Machine-learning estimates, not calculations

formula & theory & remark & result \\
\hline
KTbS$_{2}$(10$\bar{1}$4)/InP(110) stack & ML-predicted r2SCAN+rVV10 & - & ideal work of separation (W$_{sep}$) 0.6 J m⁻² \\
HfRu(100)/PtSb(10$\bar{1}$1) stack & ML-predicted r2SCAN+rVV10 & - & ideal work of separation (W$_{sep}$) 4.3 J m⁻² \\
Fm-3m Ag(110) on Fd-3m C(110) & ML-predicted r2SCAN+rVV10 & this method failed a lab check: work of separation & ideal work of separation (W$_{sep}$) 1.6 J m⁻² \\
WN(0001)/HfS$_{2}$(0001) stack & ML-predicted r2SCAN+rVV10 & this method failed a lab check: work of separation & ideal work of separation (W$_{sep}$) 1.5 J m⁻² \\
cubic ZnS(110)/Sr$_{2}$B$_{2}$O$_{5}$(001) stack & ML-predicted r2SCAN+rVV10 & - & ideal work of separation (W$_{sep}$) 1.1 J m⁻² \\
ScSi(001)/tetragonal BaTiO$_{3}$(100) stack & ML-predicted r2SCAN+rVV10 & this method failed a lab check: work of separation & ideal work of separation (W$_{sep}$) 1.6 J m⁻² \\
bcc W(100)/wurtzite CuI(10$\bar{1}$0) stack & ML-predicted r2SCAN+rVV10 & this method failed a lab check: work of separation & ideal work of separation (W$_{sep}$) 2.3 J m⁻² \\
TaN(10$\bar{1}$0) (P$\bar{6}$m2)/Ba$_{2}$PbO$_{4}$(112) stack & ML-predicted r2SCAN+rVV10 & this method failed a lab check: work of separation & ideal work of separation (W$_{sep}$) 1.9 J m⁻² \\
F-43m InSb(100) on R-3m SrCN2(01-12) & ML-predicted r2SCAN+rVV10 & - & ideal work of separation (W$_{sep}$) 0.4 J m⁻² \\
Ag(110)/MgMoN$_{2}$(10$\bar{1}$0) stack & ML-predicted r2SCAN+rVV10 & this method failed a lab check: work of separation & ideal work of separation (W$_{sep}$) 1.4 J m⁻² \\
Pbca PdSe2(001) on Pmmm KAuO2(010) & ML-predicted r2SCAN+rVV10 & - & ideal work of separation (W$_{sep}$) 0.3 J m⁻² \\
NbIr(101)/KZnF$_{3}$(100) stack & ML-predicted r2SCAN+rVV10 & this method failed a lab check: work of separation & ideal work of separation (W$_{sep}$) 1.9 J m⁻² \\
NbB(111)/CaSO$_{4}$(001) stack & ML-predicted r2SCAN+rVV10 & this method failed a lab check: work of separation & ideal work of separation (W$_{sep}$) 0.8 J m⁻² \\
Fm-3m LaMg3(100) on Pnma Ir2Si(010) & ML-predicted r2SCAN+rVV10 & - & ideal work of separation (W$_{sep}$) 3.2 J m⁻² \\
Hf$_{5}$Si$_{3}$(10$\bar{1}$0)/SrNbO$_{3}$(010) stack & ML-predicted r2SCAN+rVV10 & - & ideal work of separation (W$_{sep}$) 2.6 J m⁻² \\
Fm-3m Pd(110) on Pnnm CaCl2(100) & ML-predicted r2SCAN+rVV10 & this method failed a lab check: work of separation & ideal work of separation (W$_{sep}$) 0.7 J m⁻² \\
Pt(100)/NiAl(110) stack & ML-predicted r2SCAN+rVV10 & - & ideal work of separation (W$_{sep}$) 4.7 J m⁻² \\
NdCd(110)/NiSb$_{2}$(010) stack & ML-predicted r2SCAN+rVV10 & - & ideal work of separation (W$_{sep}$) 2.2 J m⁻² \\
NbB$_{2}$(10$\bar{1}$1)/SmRh(110) stack & ML-predicted r2SCAN+rVV10 & - & ideal work of separation (W$_{sep}$) 3 J m⁻² \\
ZrS$_{2}$(0001)/GaF$_{3}$(0001) stack & ML-predicted r2SCAN+rVV10 & - & ideal work of separation (W$_{sep}$) 0.1 J m⁻² \\
RhTe(10$\bar{1}$1)/AlB2-type YSi$_{2}$(10$\bar{1}$0) stack & ML-predicted r2SCAN+rVV10 & - & ideal work of separation (W$_{sep}$) 2.4 J m⁻² \\
Ho(10$\bar{1}$0)/SmSF(001) stack & ML-predicted r2SCAN+rVV10 & this method failed a lab check: work of separation & ideal work of separation (W$_{sep}$) 2.2 J m⁻² \\
Pt$_{2}$Si(112)/RuAl(111) stack & ML-predicted r2SCAN+rVV10 & - & ideal work of separation (W$_{sep}$) 4.1 J m⁻² \\
Nb$_{3}$Se$_{4}$(10$\bar{1}$0)/NaCl(110) stack & ML-predicted r2SCAN+rVV10 & this method failed a lab check: work of separation & ideal work of separation (W$_{sep}$) 0.6 J m⁻² \\
CaF$_{2}$(110) with a Ga(010) overlayer & ML-predicted r2SCAN+rVV10 & this method failed a lab check: a work of adhesion's change between two substrates & separation work 0.4 J m⁻² \\
Ta-terminated Ta$_{2}$N(10$\bar{1}$1) with a Pd(001) overlayer & ML-predicted r2SCAN+rVV10 & this method has passed no lab check, and failed one on pairs that react & separation work 5.3 J m⁻² \\
Cmcm NiB(010) on P6/mmm VB2(10-11) & ML-predicted r2SCAN+rVV10 & - & ideal work of separation (W$_{sep}$) 3.1 J m⁻² \\
Si(100)/CdCN$_{2}$(11$\bar{2}$0) stack & ML-predicted r2SCAN+rVV10 & - & ideal work of separation (W$_{sep}$) 1.6 J m⁻² \\
Pnma TiB(001) on I4/mmm Gd2BiO2(001) & ML-predicted r2SCAN+rVV10 & - & ideal work of separation (W$_{sep}$) 2.9 J m⁻² \\
RuO$_{2}$(100)/Mo(110) stack & ML-predicted r2SCAN+rVV10 & - & ideal work of separation (W$_{sep}$) 4.8 J m⁻² \\
P63/mmc Ru2B3(10-12) on Pm-3m ScPd3(100) & ML-predicted r2SCAN+rVV10 & - & ideal work of separation (W$_{sep}$) 4.1 J m⁻² \\
CaZnF$_{4}$(101)/Si(110) stack & ML-predicted r2SCAN+rVV10 & - & ideal work of separation (W$_{sep}$) 1.7 J m⁻² \\